# Machine-learning estimates for possibly hypothetical materials

ML-r²SCAN run on intermetallic La8AgIn2 in Immm, No. 71 finished: plasma frequency ωp = 2.35 eV
ML-r²SCAN+U run on magnesium scandium zirconium oxide MgSc2ZrO6 in R3, No. 146 (remark: without LO-TO splitting) finished: highest-frequency Γ mode without LO–TO splitting = 675 1/cm
ML-r²SCAN with HSE06's shift run on melt-quenched amorphous Y17.4Hf14.5Zr4.3O63.8 (remark: a learned potential made the glass; this method failed a lab check) finished: estimated optical band gap Eg from the Tauc plot = 5.39 eV
ML-r²SCAN run on palladium vanadium sulfide PdV4S8 in I-4m2, No. 119, (116) slab finished: electron work function = 5.44 eV
ML-r²SCAN+rVV10 run on strontium bismuth sulfide SrBiS3 in P2_12_12_1, No. 19 finished: hole mass = 1.49 m0
ML-r²SCAN run on (Be,W)Ox-inserted amorphous SiO2/HfO2 (inserted cations: 75% Be, 25% W) (remark: a learned potential made the glass; this method failed a lab check; the HfO2 is largely crystalline) finished: ΔVT = 0.095 V
ML-HSE run on zinc beryllium oxide ZnBe7O8 in Cmc2_1, No. 36, (010) slab, from the bulk band edges finished: E_vac − E_VBM = 7.81 eV
ML-r²SCAN run on C12H9BrCl3NO in P-1, No. 2, (120) slab finished: E_vac − E_VBM = 5.71 eV
ML-r²SCAN+rVV10 run on Mg(0001) on a La2SiO5(−101) substrate (remark: this method failed a lab check) finished: work of interfacial separation per unit area = 0.74 J/m²
ML-r²SCAN run on copper magnesium silicide Cu6Mg2Si in Immm, No. 71, (011) slab finished: surface energy per unit area = 1.26 J/m²
ML-r²SCAN+rVV10 run on Fm-3m Ag(111) grown on P6_422 TaSi2(10-11) (remark: this method failed a lab check) finished: interface separation energy = 2.28 J/m²
ML-r²SCAN, quasi-harmonic to first order run on ScTaO4 in P2/c finished: mean linear thermal expansion coefficient at 300 K from r2SCAN = 4.3 ×10⁻⁶ K⁻¹